{"formula": "P1 Pd8 Sr2", "sg": "Amm2", "xc": "ML-DFT-r2SCAN", "minimum plasma frequency [eV]": 2.38}